Estimated by a model fitted to DFT

Task: estimate the ML-predicted HSE06 result for the nearest-neighbour configuration of N at an interstitial site and the In_Hf substitutional defect in baddeleyite-type HfO2.
Answer: binding energy for all-neutral constituents 2.53 eV

Q: What does estimated HSE06 give for a Ni interstitial beside interstitial N in alpha-Al2O3 in R-3c?
A: The binding energy when E_F lies at the valence band's top is -2.01 eV.